Neural-network predictions for possibly hypothetical materials (not first-principles results)

ML-r2SCAN meta-GGA run on YSc₂Ga₉ in P6̄2m finished: plasmonic figure of merit −ε′/ε″ at 633 nm = 0.29
ML-r2SCAN meta-GGA run on Pt5SnBi in P4/mmm finished: plasmonic figure of merit −ε′/ε″ at 633 nm = 0.20
ML-r2SCAN meta-GGA run on ZrAgInAl in Pmmm finished: plasmonic figure of merit −ε′/ε″ at 633 nm = 0.00
ML-r2SCAN meta-GGA run on Sc₃Pb in Pm3̄m finished: plasmonic figure of merit −ε′/ε″ at 633 nm = 0.08
ML-r2SCAN meta-GGA run on V₃AlB₈ in P6̄m2 finished: plasmonic figure of merit −ε′/ε″ at 633 nm = 0.05
ML-r2SCAN meta-GGA run on GdCu₂Si₂ in P4/mmm finished: plasmonic figure of merit −ε′/ε″ at 633 nm = 0.03
ML-r2SCAN meta-GGA run on Ta₁₃MnV₆W₄ in P1 finished: plasmonic figure of merit −ε′/ε″ at 633 nm = 0.06
ML-r2SCAN meta-GGA run on Re3Si in P42/n finished: plasmonic figure of merit −ε′/ε″ at 633 nm = 0.00
ML-r2SCAN meta-GGA run on Fe₉Ni₅Pt₃Rh₁₅ in Cmmm finished: plasmonic figure of merit −ε′/ε″ at 633 nm = 0.18
ML-r2SCAN meta-GGA run on La2Rh3AgIn4 in P-4m2 finished: plasmonic figure of merit −ε′/ε″ at 633 nm = 0.22
ML-r2SCAN meta-GGA run on Pd₅SbAs in P4/mmm finished: plasmonic figure of merit −ε′/ε″ at 633 nm = 0.17
ML-r2SCAN meta-GGA run on Mg₈GaAl₂ in Immm finished: plasmonic figure of merit −ε′/ε″ at 633 nm = 0.84
ML-r2SCAN meta-GGA run on CaZrPd2 in P4/mmm finished: plasmonic figure of merit −ε′/ε″ at 633 nm = 0.49
ML-r2SCAN meta-GGA run on Pd8SiGe2 in C2/m finished: plasmonic figure of merit −ε′/ε″ at 633 nm = 0.17
ML-r2SCAN meta-GGA run on Th₂InGaH₂Au₄ in P4/mbm finished: plasmonic figure of merit −ε′/ε″ at 633 nm = 0.32
ML-r2SCAN meta-GGA run on Ca₂IrAg in Cmcm finished: plasmonic figure of merit −ε′/ε″ at 633 nm = 0.19
ML-r2SCAN meta-GGA run on La₂RhAu in Amm2 finished: plasmonic figure of merit −ε′/ε″ at 633 nm = 0.07
ML-r2SCAN meta-GGA run on LaPd7Sb5 in C2/m finished: plasmonic figure of merit −ε′/ε″ at 633 nm = 0.23
ML-r2SCAN meta-GGA run on Sc₄Ru₂PdGa in Immm finished: plasmonic figure of merit −ε′/ε″ at 633 nm = 0.12
ML-r2SCAN meta-GGA run on La₃Au₂ in R3̄ finished: plasmonic figure of merit −ε′/ε″ at 633 nm = 0.74
ML-r2SCAN meta-GGA run on Y₅HfIr₆ in Cmmm finished: plasmonic figure of merit −ε′/ε″ at 633 nm = 0.64
ML-r2SCAN meta-GGA run on Li₂Rh₃Nb₅ in I4/m finished: plasmonic figure of merit −ε′/ε″ at 633 nm = 0.10
ML-r2SCAN meta-GGA run on TaSn in P63/mmc finished: plasmonic figure of merit −ε′/ε″ at 633 nm = 0.03
ML-r2SCAN meta-GGA run on Ni₅Zn₄ in I4/mmm finished: plasmonic figure of merit −ε′/ε″ at 633 nm = 0.55